{"compound": "FeCo5Al4", "space_group": "P4/mmm, No. 123", "system": "interstitial cobalt diffusion, path: the easiest", "method": "ML-r2SCAN on a learned potential's paths", "migration energy ΔE_m [eV]": 0.46}
{"compound": "tantalum dinitride (TaN2)", "space_group": "P6/mmm, No. 191", "system": "vacancy-mediated nitrogen self-diffusion, path: the easiest", "method": "ML-r2SCAN on a learned potential's paths", "migration energy ΔE_m [eV]": 1.19}
{"compound": "BaDy2CoO5", "space_group": "Pnma", "system": "Dy migration by the vacancy mechanism, charge: 2, path: the easiest", "method": "ML-r2SCAN on a learned potential's paths", "migration energy ΔE_m [eV]": 2.77}
{"compound": "Ca9La3Si2Rh3O22", "space_group": "P-1", "system": "Ca migration by the interstitial mechanism, charge: 2, path: the easiest", "method": "ML-r2SCAN on a learned potential's paths", "migration energy ΔE_m [eV]": 0.60}
{"compound": "CaAl2O(BO3)2", "space_group": "R-3c, No. 167", "system": "vacancy-mediated calcium self-diffusion, ion charge: 2, path: the easiest", "method": "ML-r2SCAN on a learned potential's paths", "migration energy ΔE_m [eV]": 3.43}
{"compound": "Ti3TlC2", "space_group": "P63/mmc, No. 194", "system": "vacancy-mediated thallium self-diffusion, path: the easiest", "method": "ML-r2SCAN on a learned potential's paths", "migration energy ΔE_m [eV]": 0.86}
{"compound": "ScHf3Co4Sb4", "space_group": "P-43m, No. 215", "system": "interstitial antimony diffusion, path: the easiest", "method": "ML-r2SCAN+rVV10 on a learned potential's paths", "migration energy ΔE_m [eV]": 1.15}
{"compound": "monoclinic bismuth scandate", "system": "vacancy-mediated oxygen self-diffusion, ion charge: -2, path: the easiest", "method": "ML-r2SCAN on a learned potential's paths", "migration energy ΔE_m [eV]": 0.56}
{"compound": "AlSi", "space_group": "P213", "system": "Al migration by the vacancy mechanism, path: the easiest", "method": "ML-HSE06 on a learned potential's paths", "migration energy ΔE_m [eV]": 0.57}
{"compound": "lanthanum tritelluride (LaTe3)", "space_group": "Cmcm, No. 63", "system": "interstitial lanthanum diffusion, path: the easiest", "method": "ML-r2SCAN+rVV10 on a learned potential's paths", "migration energy ΔE_m [eV]": 0.45}
{"compound": "Ca3La(CN2)2F5", "space_group": "Cm, No. 8", "system": "interstitial fluorine diffusion, ion charge: -1, path: the easiest", "method": "ML-r2SCAN on a learned potential's paths", "migration energy ΔE_m [eV]": 0.35}
{"compound": "Ti7TcC8", "space_group": "Fm-3m, No. 225", "system": "vacancy-mediated carbon self-diffusion, path: the easiest", "method": "ML-r2SCAN on a learned potential's paths", "migration energy ΔE_m [eV]": 4.07}
{"compound": "strontium titanate (SrTiO3)", "space_group": "R3c, No. 161", "system": "vacancy-mediated oxygen self-diffusion, ion charge: -2, path: the easiest", "method": "ML-r2SCAN on a learned potential's paths", "migration energy ΔE_m [eV]": 0.46}
{"compound": "OsMoSe4", "space_group": "P-6m2, No. 187", "system": "interstitial selenium diffusion, path: the easiest", "method": "ML-HSE06 on a learned potential's paths", "migration energy ΔE_m [eV]": 0.39}
{"compound": "HfNb5C4", "space_group": "C2/m, No. 12", "system": "vacancy-mediated carbon self-diffusion, path: the easiest", "method": "ML-r2SCAN on a learned potential's paths", "migration energy ΔE_m [eV]": 3.34}
{"compound": "Ca5SnSe6", "space_group": "C2/m, No. 12", "system": "vacancy-mediated tin self-diffusion, ion charge: 2, path: the easiest", "method": "ML-r2SCAN+rVV10 on a learned potential's paths", "migration energy ΔE_m [eV]": 2.14}